formula & method & remark & reversible work per unit area to separate the interface into two free surfaces [J/m2] \\
\hline
lithiophosphate-structured Li$_3$PO$_4$(010)–Sn(100) interface & ML-r²SCAN+rVV10 & this method failed a lab check & 0.3 \\